{"compound": "B₃H₅NO₂SZn", "space_group": "P2₁2₁2₁, orthorhombic", "method": "ML-r2SCAN+rVV10", "hole mass [m_e]": 5}
{"compound": "SrCa7Ga8Fe2Co14P8", "space_group": "P4/nmm", "method": "ML-r2SCAN meta-GGA", "formation energy [eV/atom]": -0.6}